Calculated results with some random noise added

Formula & Space group & Case & Theory & Location of ε(+1/0) above the valence band edge [eV] \\
\hline
monoclinic HfO2 & P21/c & Zr at a site normally held by Hf paired with In substituting for Hf at nearest-neighbour distance & approximate HSE06 & 0.48 \\